Output of a DFT surrogate for possibly hypothetical materials (not first-principles results).

At the ML-r2SCAN meta-GGA level, Ca3Co3Zn in Cmcm shows an elastic constant C13 of 34 GPa.
According to ML-r2SCAN meta-GGA, Ca6ScAl(BO3)6 in R-3 has an elastic constant C13 of 66 GPa.
At the ML-r2SCAN meta-GGA level, VW3B4 in Pmm2 shows an elastic constant C13 of 205 GPa.
According to ML-r2SCAN meta-GGA, AgZn2AlS4 in I-4 has an elastic constant C13 of 63 GPa.
At the ML-r2SCAN meta-GGA level, Ti3Ir2Si3 in P-62m shows an elastic constant C13 of 135 GPa.
According to ML-r2SCAN meta-GGA, Be7CdSb16 in Imma has an elastic constant C13 of 30 GPa.
According to ML-r2SCAN meta-GGA, GaLaOCu in Amm2 has an elastic constant C13 of 62 GPa.
At the ML-r2SCAN meta-GGA level, SrTh2GeNb2O12 in C2/c shows an elastic constant C13 of 98 GPa.
According to ML-r2SCAN meta-GGA, Nb2VAg2 in R-3m has an elastic constant C13 of 94 GPa.
According to ML-r2SCAN meta-GGA, KSr3NbO6 in R-3c has an elastic constant C13 of 51 GPa.
According to ML-r²SCAN+rVV10, Y3ThSb4 in Cmmm has an elastic constant C13 of 49 GPa.
At the ML-r²SCAN+rVV10 level, SiIrSe4 in P2/m shows an elastic constant C13 of 20 GPa.
According to ML-r²SCAN+U and HSE06, Cr2CdSn2PbO12 in R-3 has an elastic constant C13 of 50 GPa.
According to ML-r²SCAN+rVV10, GeOsS4 in P2/m has an elastic constant C13 of 16 GPa.
At the ML-r²SCAN+U level, K2TiF5 in Pnma shows an elastic constant C13 of 23 GPa.
According to ML-r2SCAN meta-GGA, Sr2YNbO6 in P21/c has an elastic constant C13 of 94 GPa.
At the ML-r²SCAN+rVV10 level, Y2RhGa in R3m shows an elastic constant C13 of 52 GPa.
According to ML-r2SCAN meta-GGA, Sm5Si6Pd10F4 in I4/mmm has an elastic constant C13 of 106 GPa.
At the ML-r2SCAN meta-GGA level, Mn2PPdW2 in C2/m shows an elastic constant C13 of 121 GPa.
According to ML-r2SCAN meta-GGA, Mg2Si3Sb6IrAu3 in R-3m has an elastic constant C13 of 50 GPa.
At the ML-r2SCAN meta-GGA level, Ta2Pt3Se8 in Pbam shows an elastic constant C13 of 15 GPa.
According to ML-r2SCAN meta-GGA, Eu3In12CoCu2 in P4/nmm has an elastic constant C13 of 39 GPa.
At the ML-r2SCAN meta-GGA level, LiAlCu2P2 in P-3m1 shows an elastic constant C13 of 35 GPa.
According to ML-r2SCAN meta-GGA, Al2Sn3 in P6_3/mmc has an elastic constant C13 of 41 GPa.